Estimates, from a fitted model

For each compound: ML-estimated C_12 [GPa]; ML-estimated atomic volume [Å³]; ML-estimated formation enthalpy [eV atom⁻¹]; ML-estimated Young's modulus [GPa]; ML-estimated melting point T_m [kelvins]
PmS | 20.0 22.2 -2.3 114 2500
AlBr3O9 | 18.0 14.52 -0.51 46.6 570
Fe0.54Ni0.46 (Fm-3m) | 140 11.60 -0.05 171 1600
IrCo2 | 181 12.24 0.01 309 1800
Mg0.08Al2Zn0.666Fe0.18Ni0.074O4 | 170 9.55 -3.0 266 2000
MgSiAgSbO6 | 96 11.67 -2.2 154 1400
CMn2Rh2Tb | 102 14.61 -0.51 164 1600